Calculated results with some random noise added

HfO2 (space group Pca21), Mg migration by the interstitial mechanism, polar orthorhombic, charge +2 by approximate HSE06 => migration barrier along [0 0 1] 2.39 eV